Machine-learning estimates, not calculations

Formula	Space group	System	Theory	Remark	Result
monoclinic HfO2	-	Br_O substitution next to a tungsten atom occupying a hafnium site	surrogate HSE06	shallow levels aren't counted	E_C − ε(0/-2) 0.67 eV
diamond cubic Si	-	Mn_i interstitial beside interstitial manganese	estimated HSE06	shallow levels aren't counted	+2/+1 transition level relative to the CBM (downward) 0.45 eV
alpha-Al2O3	R-3c	Be substituting for Al paired with Ti substituting for Al	estimated HSE06	shallow levels aren't counted	ε(-1/-2) measured down from the conduction band edge 1.29 eV
wurtzite GaN	-	interstitial Ga next to interstitial H	ML-estimated HSE06	shallow levels aren't counted	distance of the +4/+2 level below the conduction band 2.29 eV
4H-SiC	P63mc	P on C's site next to interstitial Be	estimated HSE06	shallow levels aren't counted	ε(+3/+1) measured down from the conduction band edge 1.75 eV
Hf0.5Zr0.5O2 in hafnia's polar orthorhombic form, with Hf and Zr in alternate (001) planes	-	K on Hf's site next to La on Zr's site	estimated HSE06	shallow levels aren't counted	distance of the +1/0 level below the conduction band 4.93 eV
monoclinic ZrO2	P21/c	Ti_Zr-Li_i pair	ML-HSE06	shallow levels aren't counted	+2/+1 level below the conduction band minimum 4.9 eV
ZrSiO4	I41/amd	vacancy on the zirconium site beside zinc on the silicon site	surrogate HSE06	shallow levels aren't counted	E_C − ε(+2/+1) 6.2 eV
β-Ga2O3	-	As_O-Na_Ga complex	ML-HSE06	shallow levels aren't counted	transition level below conduction band (+1/-1) 1.49 eV
rutile GeO2	-	single Mn interstitial next to an empty Ge lattice site	ML-estimated HSE06	shallow levels aren't counted	CBM-referenced depth of ε(0/-1) 2.14 eV
rutile SnO2	-	Al-on-Sn substitution paired with Co at an interstitial site at nearest-neighbour distance	ML-estimated HSE06	shallow levels aren't counted	ε(+1/0) measured down from the conduction band edge 0.14 eV
wurtzite AlN	-	complex of the Mn-on-Al substitution and the B_Al substitutional defect at nearest-neighbour separation	surrogate HSE06	shallow levels aren't counted	energy of the +1/0 transition below the conduction band bottom 4.21 eV